Estimates, from a fitted model

For each compound: ML-estimated bandgap [electron volts]; ML-estimated bulk modulus K [gigapascals]; ML-estimated formation enthalpy [eV atom⁻¹]; ML-estimated Young's modulus [GPa]; ML-estimated Debye temperature [K]
SmBIn2O7.4S0.6: 4.27, 116, -2.43, 120, 390
sodium nickel tin selenide Na2NiSn3Se8: 1.28, 25.7, -0.60, 32, 170
Sr2C5N8 (Pmn21): 4.56, 51, -0.38, 58, 360
Y2CrAs2O11: 3.04, 108, -2.45, 120, 440
Ba6La2Zr4O17: 4.84, 126, -3.59, 170, 430
K3Al3Ge7Se20: 2.40, 23.9, -0.72, 35, 200
Li0.5Ga1.44Ge0.56Zn0.5N3: 3.19, 161, -0.58, 230, 590
CsTiSe3Ag: 0.81, 28.2, -1.08, 37, 160